All values below are estimates from a machine-learned model of what the named method would give, not calculations or measurements. Some random noise has been added.

Modelling the Cr(110)/LaScO3(100) (orthorhombic perovskite structure) stack with 4.4 atoms of hydrogen per square nanometre between the layers (remark: this method failed a lab check: a work of adhesion's change between two substrates) with surrogate r2SCAN+rVV10, one finds that the relaxed separation work (lower of the values for leaving the impurity on the film or on the substrate) is 1.82 J/m².
For SiO2(101) (α-cristobalite structure) covered first with 3/4 ML of fluorine and then with Pd(111) (remark: not checked against measurements), we find the surrogate DFT (r2SCAN) relaxed work of separation (cost per unit area of detaching the film, with the impurity on the more favourable face) to be 0.7 J/m².
With surrogate DFT (r2SCAN), the dopant segregation energy (positive if the dopant prefers the semiconductor interior to every interface site) for a single tantalum interstitial in the interfacial region of PtSn (relaxed from COD 1539840)/Si(111) (remark: an idealized interface) is -1.4 eV.
According to surrogate r2SCAN+rVV10, the relaxed interfacial work of separation for Zr(0001) on Hf-terminated HfB2(0001) (aluminium diboride structure) with 0.14 ML of magnesium trapped beneath the film (remark: this method has passed no lab check, and failed one on pairs that react) equals 3.3 J/m².
Surrogate hybrid DFT (HSE06) association energy for neutral pair from neutral constituents (> 0 is attractive) for a substitutional lithium impurity at the silicon site adjacent to hydrogen in an interstitial position in zinc-blende Si0.5Ge0.5 (F-43m, no. 216, modeled as an ordered alloy): 1.64 eV.
Our surrogate hybrid DFT (HSE06) estimate of the binding energy (positive if they attract) (between neutral defects) for Br_F–Al_Ca in fluorite calcium fluoride is 1.0 eV.
When Sn(100) in contact with Ta2O5(100) (B-type pentoxide structure) across an interface containing 11.2 nitrogen atoms per square nanometre (remark: this method failed a lab check: a work of adhesion's change between two substrates) is treated with surrogate r2SCAN+rVV10, the work of separation is 0.5 J/m².
Q: What is the surrogate DFT (r2SCAN) impurity-modified work of separation for the Ni(111)/Pt-terminated PtCoO2(0001) (delafossite structure) stack with 4.2e14 carbon atoms per square centimetre between the layers (remark: not checked against measurements)? A: 4.4 J/m².
Going by surrogate hybrid DFT (HSE06), the E_bind (energy cost of separating the pair) for neutral pair from neutral constituents for the complex formed by lithium at an interstitial site and carbon at an interstitial site in rutile (TiO2) should be about 0.81 eV.
The surrogate DFT (r2SCAN) prediction for the interface segregation energy (referenced to the dopant inside the semiconductor, negative if the best interface site attracts it) of antimony occupying one Si site at the junction of ScGa and SiGe(001) (remark: an idealized interface) is 0.04 eV.
With exchange and correlation described by surrogate hybrid DFT (HSE06), the capture energy (drop in energy on adding one neutral interstitial to the neutral cluster) for the Mo_i defect held at a dopant-vacancy complex of composition SeV in Ge is 3.10 eV.
At the surrogate r2SCAN+rVV10 level, the relaxed film-substrate work of separation for an overlayer of Zn(0001) on AlF3(01-12) (rhombohedral trifluoride structure) with oxygen at an areal density of 10.4 nm^-2 at the buried interface (remark: this method failed a lab check: a work of adhesion's change between two substrates) is about 0.6 J/m².
Result for the (V<sub>Te</sub>–Ag<sub>i</sub>) defect complex in ZnTe (F-43m), surrogate hybrid DFT (HSE06) level, binding energy for neutral defects (positive if bound): 2.0 eV.
With surrogate DFT (r2SCAN), the impurity-modified work of separation for the interface between NiAl(110) and Ni2Si(210) (Co2Si structure) containing hydrogen at 9.7 atoms per nm² (remark: not checked against measurements) is 1.7 J/m².
The table lists the surrogate DFT (r2SCAN) segregation energy (best interface site versus semiconductor bulk, negative values favour pile-up) for zinc at a site normally held by Ge at the buried interface of C49-TiSi2-covered Ge(111) (remark: an idealized interface) as -0.7 eV.
Surrogate DFT (r2SCAN) predicts the film-substrate work of separation (including relaxation, with the impurity remaining on the surface where it is more stable) for a layer of Ce(001) on a substrate of Ta2C(01-11) (anti-CdI2 structure) with boron at 7.7 atoms per nm² sandwiched between them (remark: not checked against measurements) to be 3.5 J/m².
Entry for a pair made of Cr in an interstitial position and a substitutional Bi atom in diamond-cubic germanium: surrogate hybrid DFT (HSE06) association energy (positive if bound) for neutral pair from neutral constituents = about 0.3 eV.
Density functional theory with surrogate DFT (r2SCAN) puts the bulk-to-interface segregation energy for the zinc interstitial at the junction of Ni3Ge and Si(110) (remark: an idealized interface) at -2.48 eV.
